Estimates from a network trained on simulations for real and hypothetical materials

With ML-r2SCAN+rVV10, we obtain for melt-quenched amorphous La₂O₃–HfO₂ (75.4 mol% La₂O₃, 24.6 mol% HfO₂) (remark: a learned potential made the glass) a ρ of 6.65 g cm⁻³.